Formula	Symmetry	Functional	r2SCAN electronic dielectric constant
ScBaKSiO5	P6_3/mmc, no. 194	ML-r²SCAN	3.27